Machine-learning estimates, not calculations

We ran surrogate HSE06 on Br on N's site next to Mn on Ga's site in wurtzite GaN (remark: shallow levels aren't counted) and found that its transition level above valence band (+2/+1) is 0.76 eV. When a nearest-neighbor pair of Ca substituting for Sc and Al in place of one Sc atom in cubic Sc2O3 (Ia-3) is calculated with ML-estimated HSE06, the complex binding energy, Al_Sc(0) + Ca_Sc(0) → Al_Sc–Ca_Sc(0) is 0.56 eV. When Si atom at an interstitial site in the +1 charge state in CdTe (F-43m) (zinc-blende) is calculated with ML-predicted HSE06, the rate-limiting migration barrier is 0.64 eV. When C migration by the interstitial mechanism in ZnSe (F-43m) (zinc-blende, charge +2) is calculated with ML-predicted HSE06, the kinetic barrier to long-range diffusion is 1.04 eV. We ran surrogate HSE06 on Ca on Zn's site next to interstitial F in InGaZnO4 (P2/m) (an ordered alloy) (remark: shallow levels aren't counted) and found that its transition level above valence band (+1/0) is 0.38 eV. When a nearest-neighbor pair of phosphorus at an oxygen site and nitrogen in place of one oxygen atom in monoclinic HfO2 (P21/c) is calculated with surrogate HSE06 (remark: shallow levels aren't counted), the energy of the +4/+2 transition above the valence band top is 2.24 eV. We ran estimated HSE06 on interstitial C next to interstitial K in wurtzite AlN and found that its binding energy (positive if they attract) (between neutral defects) is 3.3 eV. When Si in place of one W atom beside a S atom occupying a Se site in 2H-WSe2 is calculated with ML-estimated HSE06, the binding energy for all-neutral constituents is 0.02 eV. We ran ML-estimated HSE06 on a nearest-neighbor pair of interstitial H and a B_Zn substitution in wurtzite ZnO (remark: shallow levels aren't counted) and found that its thermodynamic charge transition level (+2/0) from the valence band is 2.52 eV. We ran ML-estimated HSE06 on the Si_Ge substitutional defect adjacent to substitutional S on the O site in quartz-type GeO2 and found that its energy released by the reaction S_O(0) + Si_Ge(0) → S_O–Si_Ge(0) is -0.41 eV. We ran surrogate HSE06 on the 1NN complex of one Cu atom in place of a host Zn atom with F occupying one S site in zinc-blende ZnS and found that its pair binding energy for a Fermi level at the valence band's top is 0.4 eV. When F hopping via vacancies in AlAs (F-43m) (zinc-blende, on As's site, paired with a vacancy of As, charge +3) is calculated with surrogate r2SCAN, the activation energy for migration is 2.34 eV. When a single S atom replacing As next to the W-on-Ga substitution in CuAu-I ordered InGaAs2 (P-4m2) (an ordered alloy) is calculated with ML-HSE06, the pair binding energy at total charge +2 is -0.2 eV. We ran surrogate r2SCAN on the +3 state of diffusing As interstitials in Al2O3 (R-3c) (corundum) and found that its migration barrier is 2.83 eV. We ran ML-HSE06 on P on Si's site next to interstitial Cr in quartz (SiO2) (P3221) and found that its fixed-charge binding energy for P_Si(0) + Cr_i(0) → P_Si–Cr_i(0) is 1.94 eV. We ran ML-predicted HSE06 on substitutional titanium on the magnesium sublattice paired with an extra, interstitial copper atom in MgO (Fm-3m) and found that its binding energy when E_F lies at mid-gap is -0.11 eV. When a nearest-neighbor pair of an oxygen atom at an interstitial site and phosphorus on the carbon site in diamond is calculated with ML-estimated HSE06, the binding energy (positive if they attract) (Fermi level at mid-gap) is 0.07 eV. When a nearest-neighbor pair of a Cl atom at an interstitial site and O in place of one Si atom in Si-I is calculated with estimated HSE06, the neutral-state association energy is 2.49 eV. We ran ML-estimated HSE06 on the nearest-neighbour pair of one Te atom in place of a host N atom and Sn at a site normally held by Si in beta-Si3N4 (remark: shallow levels aren't counted) and found that its CBM-referenced depth of ε(+2/+1) is 5.27 eV. When a complex of nitrogen on the carbon site and substitutional sulfur on the carbon sublattice in beta-SiC is calculated with surrogate HSE06, the fixed-charge binding energy (q = +1) is -0.11 eV. We ran ML-estimated HSE06 on the Re_La-O_i complex in A-La2O3 and found that its binding energy for Re_La(+2) + O_i(0) → Re_La–O_i(+2) is 0.61 eV. We ran ML-estimated HSE06 on a nearest-neighbor pair of substitutional F on the O sublattice and Ca substituting for Hf in HfZrO4 (Pc) (an ordered alloy) and found that its defect-pair binding energy for Ca_Hf(-2) + F_O(-1) → Ca_Hf–F_O(-3) is 0.3 eV. When a nearest-neighbor pair of a N interstitial and substitutional S on the O sublattice in β-Ga2O3 (C2/m) is calculated with estimated HSE06, the binding energy with pair and constituents neutral is -0.12 eV. We ran ML-estimated HSE06 on Mo replacing an In atom paired with Mo at an In site in bixbyite In2O3 and found that its association energy for Mo_In(+2) + Mo_In(+2) → Mo_In–Mo_In(+4) is -1.11 eV.